Compound; Symmetry; Case; Functional; Defect formation energy [eV]
KBa6CaBi3S3; R3; neutral S vacancy, S-rich; ML-r2SCAN+rVV10; 5.26